## orthorhombic GeS(100)/rhombohedral SnSb2Te4(0001)
ML-r2SCAN+rVV10 with HSE06 band edges results
valence offset (film less substrate): -0.36 eV

## SiO2(101) [P41212]/cubic Ba2MgWO6(100)
ML-r2SCAN+rVV10 with HSE06 band edges results
valence offset (film less substrate): -1.46 eV

## P-421m BaS3(100) on I41/amd ZrSiO4(100)
ML-r2SCAN+rVV10 with HSE06 band edges results
valence offset (film less substrate): 2.98 eV

## Fm-3m PbTe(110) on P63mc AlN(10-10)
ML-r2SCAN+rVV10 with HSE06 band edges results
valence offset (film less substrate): 2.00 eV

## tetragonal WO3(001)/cubic TbN(100), lattice match 2
ML-r2SCAN+rVV10 with HSE06 band edges results
remark: 4f levels left out
valence offset (film less substrate): -2.05 eV

## cubic CaF2(111)/orthorhombic Rh2O3(100), lattice match 2
ML-r2SCAN+rVV10 with HSE06 band edges results
valence offset (film less substrate): -4.07 eV

## P42/nmc ZrO2(001) on R3m MoS2(0001)
ML-r2SCAN+rVV10 with HSE06 band edges results
valence offset (film less substrate): -3.13 eV

## rhombohedral BiFeO3(11-20)/HfO2(001) [Pbca], lattice match 2
ML-r2SCAN+rVV10 with HSE06 band edges results
valence offset (film less substrate): 1.12 eV

## trigonal CaMg2Sb2(0001)/tetragonal LaOF(100), lattice match 2
ML-r2SCAN+rVV10 with HSE06 band edges results
valence offset (film less substrate): 4.02 eV

## rhombohedral LaAlO3(01-12)/tetragonal Cu2HgGeS4(001)
ML-r2SCAN+rVV10 with HSE06 band edges results
valence offset (film less substrate): -1.57 eV

## tetragonal ZnGa2Se4(100)/cubic KZnF3(100)
ML-r2SCAN+rVV10 with HSE06 band edges results
valence offset (film less substrate): 0.51 eV

## Pnma Mg2SiO4(101) on Pm-3m Ca3BiN(110)
ML-r2SCAN+rVV10 with HSE06 band edges results
valence offset (film less substrate): -4.93 eV